Machine-learning estimates, not calculations

Q: What does surrogate r2SCAN+rVV10 give for tetragonal CdSnP2(110) with a hexagonal SrCuAs(10-12) overlayer?
A: The ideal work of separation (W_sep) is 1.31 J m-2.